At the ML-r2SCAN meta-GGA level, U3Bi7 (#65) shows an estimated band-gap energy of 0.00 eV.

According to ML-r²SCAN+U, Sr2FeNbS6 (#87) has an estimated band-gap energy of 0.44 eV.

At the ML-DFT (PBEsol) level, Cu4BiSbO8 (#70) shows an estimated band-gap energy of 0.36 eV.

At the ML-r2SCAN meta-GGA level, Si5Pd6Pt (#71) shows an estimated band-gap energy of 0.00 eV.

According to ML-r2SCAN meta-GGA, La40Co3Ag6Pt2Rh4 (#12) has an estimated band-gap energy of 0.00 eV.

At the ML-r²SCAN+U level, Li4V7O12 (#2) shows an estimated band-gap energy of 0.48 eV.

According to ML-r²SCAN+rVV10, AgCuAl2Te2Se2 (#5) has an estimated band-gap energy of 1.40 eV.

According to ML-r2SCAN meta-GGA, Zn2GaVN4 (#82) has an estimated band-gap energy of 1.80 eV.

At the ML-r²SCAN+rVV10 level, PdPtBi6 (#148) shows an estimated band-gap energy of 0.00 eV.

According to ML-r2SCAN meta-GGA, In3AsSe3 (#25) has an estimated band-gap energy of 0.54 eV.

According to ML-r2SCAN meta-GGA, HfNbMn4 (F-43m) has an estimated band-gap energy of 0.00 eV.

According to ML-r2SCAN meta-GGA, RbCuBeTe2 (#119) has an estimated band-gap energy of 1.61 eV.